According to ML-r²SCAN, InGeTaO6 (space group P42nm) (at 300 K) has a median relaxation time of heat-carrying phonons of 15 ps.
According to ML-r²SCAN+U, MgAsO3 (space group Cmcm) (at 300 K) has a median relaxation time of heat-carrying phonons of 7 ps.
According to ML-r²SCAN+U, the sodium zinc oxide NaZnO2 (space group C2/m) (at 300 K) has a median relaxation time of heat-carrying phonons of 5 ps.
At the ML-r²SCAN level, MgTiRh2Bi2 (space group I-42d) (at 300 K) shows a median relaxation time of heat-carrying phonons of 31 ps.
At the ML-r²SCAN+rVV10 level, Ba2OI2 (space group Ibam) (at 300 K) shows a median relaxation time of heat-carrying phonons of 6 ps.
At the ML-r²SCAN+rVV10 level, Bi4S3Se3 (space group Cm) (at 300 K) shows a median relaxation time of heat-carrying phonons of 20 ps.
According to ML-r²SCAN+rVV10, Mg3BeTe4 (space group P-4m2) (at 300 K) has a median relaxation time of heat-carrying phonons of 54 ps.
At the ML-r²SCAN+U level, Ba4V3PO12 (space group R-3m) (at 300 K) shows a median relaxation time of heat-carrying phonons of 6 ps.
At the ML-r²SCAN+rVV10 level, the magnesium mercury sulfide Mg3HgS4 (space group Pmn21) (at 300 K) shows a median relaxation time of heat-carrying phonons of 27 ps.
At the ML-r²SCAN level, the barium niobium oxide BaNb2O6 (space group P321) (at 300 K) shows a median relaxation time of heat-carrying phonons of 7 ps.
At the ML-r²SCAN level, Ba2TiO3Cl2 (space group P4/nmm) (at 300 K) shows a median relaxation time of heat-carrying phonons of 5 ps.
According to ML-r²SCAN, the lutetium tin oxide Lu2SnO5 (space group Pbam) (at 300 K) has a median relaxation time of heat-carrying phonons of 14 ps.
According to ML-r²SCAN, Na3NbO4 (space group P2/c) (at 300 K) has a median relaxation time of heat-carrying phonons of 5 ps.
According to ML-r²SCAN, CaSeO4 (space group Cmcm) (at 300 K) has a median relaxation time of heat-carrying phonons of 6 ps.
According to ML-r²SCAN+U, MnScAg2O6 (space group P1) (at 300 K) has a median relaxation time of heat-carrying phonons of 7 ps.
According to ML-r²SCAN+U, Bi2TeO6 (space group P42/mnm) (at 300 K) has a median relaxation time of heat-carrying phonons of 7 ps.